Estimates, from a fitted model

compound | ML-estimated high-frequency dielectric constant
CdO₃ = 3.50
ordered SrIn₀.₅Al₀.₅Cd₂P₃ = 9.8
ZrNF (zirconium nitride fluoride) = 5.2
Cd₀.₈₅Zn₀.₁₅O = 5.1
I-42d MgGeP2 = 8.2
Mg₀.₂Nb₁.₈Pb₁.₈₃O₆.₃₉ = 5.7
Ti₀.₃₁Sn₀.₆₉O₂ = 4.57
Ca₂O₁₂Rb₂W₃ = 2.97